Estimates for ideal, clean interfaces

| Crystal | Functional | Remark | Ideal work of separation [J m-2] |
|---|---|---|---|
| Ga(010) on MgSiN2(100) (β-NaFeO2 structure) | estimated r2SCAN+rVV10 | this method failed its lab check | 1.9 |
| MgAg(110) on top of Co₂Si(100) | estimated r2SCAN+rVV10 | - | 2.7 |